Approximate values from a learned model for materials that may not exist (not calculations):

O9SbSr3Ti2 (P-3m1, trigonal)
functional: ML-HSE06 hybrid DFT
predicted electronic band gap: 0.00 eV